# A fitted model's guesses for known or invented materials (not first-principles results)

tetragonal Na2BaBr4 (P4/n, tetragonal) by ML-r2SCAN+rVV10 and r2SCAN → binding energy of the electron polaron 86 meV
orthorhombic CaYO(BO3) (Pnma, orthorhombic) by ML-r2SCAN → binding energy of the electron polaron 172 meV
trigonal Li4Cu2Te3 (P-3m1, trigonal) by ML-r2SCAN → binding energy of the electron polaron 24 meV
monoclinic NaPaBr6 (C2/m, monoclinic) by ML-r2SCAN+rVV10 and r2SCAN → binding energy of the electron polaron 189 meV
La(SO4)(OH) (C2/c) by ML-r2SCAN → binding energy of the electron polaron 366 meV
monoclinic MoPO3Cl (P2_1/c, monoclinic) by ML-r2SCAN+rVV10 and r2SCAN → binding energy of the electron polaron 184 meV
trigonal InGeS3 (P-31m, trigonal) by ML-r2SCAN+rVV10 and r2SCAN → binding energy of the electron polaron 20 meV
Pb2SiO3 (Cmc21) by ML-r2SCAN+rVV10 and r2SCAN → binding energy of the electron polaron 62 meV
tetragonal Lu2Hf2O5Se2 (I4/mmm, tetragonal) by ML-r2SCAN → binding energy of the electron polaron 112 meV
CdCu8SnMo6As2S10 (Cc) by ML-r2SCAN → binding energy of the electron polaron 10 meV
GaSiO3 (P-31m) by ML-r2SCAN → binding energy of the electron polaron 133 meV
Fr2GeCl6 (Fm-3m) by ML-r2SCAN+rVV10 and r2SCAN → binding energy of the electron polaron 62 meV
AgYO2 (P63/mmc) by ML-r2SCAN → binding energy of the electron polaron 88 meV
orthorhombic NdOBr (Pmmn, orthorhombic) by ML-r2SCAN+rVV10 and r2SCAN → binding energy of the electron polaron 107 meV
trigonal ThSnBr6 (P-31c, trigonal) by ML-r2SCAN+rVV10 and r2SCAN → binding energy of the electron polaron 127 meV
monoclinic KRbSn7P6Se19S2 (C2/c, monoclinic) by ML-r2SCAN+rVV10 and r2SCAN → binding energy of the electron polaron 35 meV
trigonal KLiTiF6 (P312, trigonal) by ML-r2SCAN → binding energy of the electron polaron 430 meV
rhombohedral ZnAl4Sb4Se (R3m, rhombohedral) by ML-r2SCAN+rVV10 and r2SCAN → binding energy of the electron polaron 6 meV
orthorhombic BaZn2O3 (Imm2, orthorhombic) by ML-r2SCAN → binding energy of the electron polaron 80 meV
trigonal Ba2Sn2TeSeO12 (P312, trigonal) by ML-r2SCAN → binding energy of the electron polaron 130 meV
orthorhombic SrCaMgAs2 (Cmc2_1, orthorhombic) by ML-r2SCAN+rVV10 and r2SCAN → binding energy of the electron polaron 26 meV
tetragonal AcLa2RhO6 (P4/m, tetragonal) by ML-r2SCAN → binding energy of the electron polaron 211 meV
triclinic MoSi4P4 (P1, triclinic) by ML-r2SCAN → binding energy of the electron polaron 3 meV
ZnAl2Se2Te2 (C2) by ML-r2SCAN → binding energy of the electron polaron 16 meV
trigonal Be5SeS4 (P3m1, trigonal) by ML-r2SCAN → binding energy of the electron polaron 41 meV
cubic RbBr (Pm-3m, cubic) by ML-r2SCAN+rVV10 and r2SCAN → binding energy of the electron polaron 53 meV
tetragonal WMoN4H4 (I-42d, tetragonal) by ML-r2SCAN+rVV10 and r2SCAN → binding energy of the electron polaron 31 meV
Be3Ta2O8 (C2/c) by ML-r2SCAN → binding energy of the electron polaron 310 meV
hexagonal Pm3CuSnS7 (P6_3, hexagonal) by ML-r2SCAN → binding energy of the electron polaron 49 meV
tetragonal LiBSe2 (I-42d, tetragonal) by ML-r2SCAN+rVV10 and r2SCAN → binding energy of the electron polaron 29 meV
monoclinic CsTaPS6 (P2_1/c, monoclinic) by ML-r2SCAN+rVV10 and r2SCAN → binding energy of the electron polaron 80 meV
monoclinic CaZn2O3 (Cc, monoclinic) by ML-r2SCAN → binding energy of the electron polaron 84 meV